# ML estimates for real and hypothetical materials (not simulated directly)

| Compound | Method | Remark | Work of separation [J/m²] |
|---|---|---|---|
| X1-La2SiO5(100) covered by trigonal Sb2Te(0001) | ML-r2SCAN+rVV10 | this method failed a lab check | 0.4 |
| P-4m2 AlInP2(100) [zincblende (110)] on I4/mmm Ba2ZnN2(110) | ML-r2SCAN+rVV10 | this method failed a lab check | 1.3 |
| P63/mmc MoTe2(0001) on Imma Zn2SnO4(001) [spinel (100)] | ML-r2SCAN+rVV10 | this method failed a lab check | 0.6 |
| tetragonal strontium molybdate (001) covered by rhombohedral Ti5Al2C3(0001), lattice match 2 | ML-r2SCAN+rVV10 | this method failed a lab check | 3.0 |
| hexagonal Nb2AlC(10-10) covered by monoclinic Pd7Se2(001), lattice match 3 | ML-r2SCAN+rVV10 | this method failed a lab check | 3.2 |
| tetragonal diiron boride (001) covered by δ-NbN(100) | ML-r2SCAN+rVV10 | this method failed a lab check | 3.2 |
| cubic Sc4C3(100) covered by cubic iridium(100) | ML-r2SCAN+rVV10 | this method failed a lab check | 4.1 |
| monoclinic scandium disilicate (010) covered by orthorhombic Ba2ZnSb2(110) | ML-r2SCAN+rVV10 | this method failed a lab check | 1.1 |
| tetragonal silver tetrafluoroaurate (100) covered by cubic iridium(110) | ML-r2SCAN+rVV10 | this method failed a lab check | 2.0 |
| trigonal Ho2O2Se(0001) covered by PbFCl-type NdSF(001) | ML-r2SCAN+rVV10 | this method failed a lab check | 0.9 |
| P42/nmc HfO2(001) on Ibam SiSe2(110) | ML-r2SCAN+rVV10 | this method failed a lab check | 0.2 |
| trigonal lanthanum oxide (0001) covered by tetragonal niobium phosphide (101) | ML-r2SCAN+rVV10 | this method failed a lab check | 1.6 |
| trigonal Sb2Te(0001) covered by hexagonal tantalum disilicide (10-10) | ML-r2SCAN+rVV10 | this method failed a lab check | 1.5 |
| orthorhombic lead zirconate (100) covered by cubic V3Sn(100), lattice match 2 | ML-r2SCAN+rVV10 | this method failed a lab check | 1.7 |
| α-GaGeTe(0001) covered by chalcopyrite magnesium germanium arsenide (001) | ML-r2SCAN+rVV10 | this method failed a lab check | 0.3 |
| trigonal lanthanum oxysulfide (0001) covered by tetragonal titanium diantimonide (101) | ML-r2SCAN+rVV10 | this method failed a lab check | 1.0 |
| Fm-3m Cu(100) on Ia-3 Lu2O3(100) | ML-r2SCAN+rVV10 | this method failed a lab check | 1.3 |
| tetragonal NaMgAs(101) covered by orthorhombic rhodium(III) oxide (010) | ML-r2SCAN+rVV10 | this method failed a lab check | 2.0 |
| P21212 As2SO6(001) on Pnnm RuAs2(101) | ML-r2SCAN+rVV10 | this method failed a lab check | 0.4 |
| orthorhombic Cd2GeAs4(001) covered by cubic iron monosilicide (100) | ML-r2SCAN+rVV10 | this method failed a lab check | 1.7 |
| hexagonal scandium monotelluride (10-11) covered by tetragonal Zr2Ni(110) | ML-r2SCAN+rVV10 | this method failed a lab check | 2.5 |
| P3121 GeO2(10-10) on Fm-3m AcH2(111) | ML-r2SCAN+rVV10 | this method failed a lab check | 3.0 |
| α-Ge3N4(10-10) covered by ε-ZnO2H2(001) | ML-r2SCAN+rVV10 | this method failed a lab check | 1.9 |
| tetragonal tantalum dioxide (100) covered by β-Mg2V2O7(001) | ML-r2SCAN+rVV10 | this method failed a lab check | 1.6 |
| Pnma TcP3(100) on Pmn21 Cu2CdSiS4(110) | ML-r2SCAN+rVV10 | this method failed a lab check | 0.7 |
| orthorhombic Ca3VN3(100) covered by trigonal CaZn2P2(0001) | ML-r2SCAN+rVV10 | this method failed a lab check | 1.1 |
| Pnnm CuSe2(010) on P63/mmc MoSe2(0001) | ML-r2SCAN+rVV10 | this method failed a lab check | 0.3 |
| tetragonal cadmium diarsenide (110) covered by cubic LuRh2(100) | ML-r2SCAN+rVV10 | this method failed a lab check | 2.6 |
| cubic barium stannate (100) covered by monoclinic tantalum pentoxide (111), lattice match 2 | ML-r2SCAN+rVV10 | this method failed a lab check | 1.5 |
| hexagonal aluminum nitride (10-10) covered by cubic tantalum carbide (100) | ML-r2SCAN+rVV10 | this method failed a lab check | 1.7 |
| rhombohedral Ba3W2O9(01-12) covered by tantalum nitride (10-10) [P-6m2] | ML-r2SCAN+rVV10 | this method failed a lab check | 0.7 |
| P42/mnm RuO2(110) on Pmc21 ScAlN2(100) [wurtzite (11-20)] | ML-r2SCAN+rVV10 | this method failed a lab check | 2.5 |